Estimates from a network trained on simulations for materials that may not exist.

Calculations on PbSn53 (#216) with ML-HSE yield a formation energy from the elements of 0.02 eV atom⁻¹.

Calculations on Y4NiB14 (#128) with ML-revTPSS yield a formation energy from the elements of -0.66 eV atom⁻¹.